Wherever a method is named below, the value is a machine-learned estimate of what it would give, not a calculation or measurement. Some random noise has been added.

Evaluating the relaxed separation work for Ir(111)/HfO2(110) (polar orthorhombic hafnia structure) with 13.7 atoms/nm² of Zr between film and substrate (remark: not checked against measurements) with estimated r2SCAN gives about 2.4 J/m².
Q: What is the estimated r2SCAN+rVV10 work of separation for NiAl(110) on CoSi(001) (FeSi structure) with B at 2/3 monolayer coverage where the two meet (remark: this method has passed no lab check, and failed one on pairs that react)? A: 2.8 J/m2.
In this work, the film-substrate work of separation (including relaxation, with the impurity remaining on the surface where it is more stable) for Ga(010) bonded to rutile-type MgF2(100) with 1.4e15 H atoms per square centimetre in between (remark: this method failed a lab check: a work of adhesion's change between two substrates) at the estimated r2SCAN+rVV10 level is 0.41 J/m2.
The estimated r2SCAN prediction for the work of separation of Al(001) on ZrO2(100) (polar orthorhombic hafnia structure) with Cl at a coverage of 1 ML trapped beneath the film (remark: not checked against measurements) is 0.9 J/m².
The value we adopt for the estimated r2SCAN+rVV10 film-substrate work of separation (including relaxation, with the impurity remaining on the surface where it is more stable) of Al(001) bonded to SrVO3(110) (cubic perovskite structure) with an amount of Si equivalent to 0.44 ML in between (remark: this method has passed no lab check, and failed one on pairs that react) is 1.1 J/m².
What does estimated r2SCAN give for the relaxed film-substrate work of separation of the Cu(111)/corundum-type Al2O3(0001) interface with 2/3 ML of Cl (remark: not checked against measurements)? 0.3 J/m2.
The value we adopt for the estimated r2SCAN relaxed separation work (lower of the values for leaving the impurity on the film or on the substrate) of Cr(110) in contact with matlockite-type LaOBr(001) across an interface containing an amount of Cl equivalent to 0.62 ML (remark: not checked against measurements) is about 0.25 J/m2.
Question: For the Ca(111)-on-FeB-type TiSi(210) interface carrying an amount of N equivalent to 0.91 ML (remark: not checked against measurements), what is the relaxed separation work in estimated r2SCAN? Answer: about 1.9 J/m².
If estimated r2SCAN is used for the In(101)-on-La-ended La2SiO5(010) (X1 oxyorthosilicate structure) interface carrying O at an areal density of 5.7 nm^-2 (remark: not checked against measurements), the resulting relaxed separation energy per unit area is 1.0 J/m².
If estimated r2SCAN+rVV10 is used for TiAl(101) on Ti2N(101) (anti-rutile structure) with 8.8 atoms of Cr per square nanometre trapped beneath the film (remark: this method has passed no lab check, and failed one on pairs that react), the resulting relaxed separation work (lower of the values for leaving the impurity on the film or on the substrate) is 4.3 J/m2.
Evaluating the relaxed work of separation for Cr(110)/lithium niobate-type LiTaO3(10-10) with a sheet density of 3.6e14 C atoms per cm² between film and substrate (remark: not checked against measurements) with estimated r2SCAN gives about 1.00 J/m².
Estimated relaxed work of adhesion for Pt(001) on Li-ended LiAlO2(101) (γ-LiAlO2 structure) with 5.6e14 P atoms per square centimetre between them (remark: this method failed a lab check: a work of adhesion's change between two substrates) (estimated r2SCAN+rVV10): 0.9 J/m².
With estimated r2SCAN, the relaxed separation work (lower of the values for leaving the impurity on the film or on the substrate) for Ag(001) deposited over Al at an areal density of 3.6 nm^-2 on MgF2(100) (rutile structure) (remark: not checked against measurements) is 0.3 J/m².
Estimated r2SCAN | an overlayer of RuAl(110) on rhenium diboride-type ReB2(11-20) with a sheet density of 1.2e15 O atoms per cm² at the buried interface (remark: not checked against measurements) | work of separation after relaxation | about 1.8 J/m2
For an interface holding S at 8.0 atoms per nm² between Pd(001) and β-silicon nitride-type Si3N4(0001) (remark: this method failed its lab check), estimated r2SCAN+rVV10 gives the work of separation as 0.7 J/m2.
Within the estimated r2SCAN+rVV10 approximation, the relaxed work of separation for a film of Ir(111) on ruthenium diboride-type OsB2(210) with 12.6 atoms of B per square nanometre at the interface (remark: this method has passed no lab check, and failed one on pairs that react) takes the value about 3.83 J/m².
The short answer is that the estimated r2SCAN interfacial work of separation (both surfaces relaxed, impurity retained by the one that binds it more strongly) for Au(111) on VC(001) (rock salt structure) with 9.3e14 atoms/cm² of C where the two meet (remark: not checked against measurements) is about 0.6 J/m².
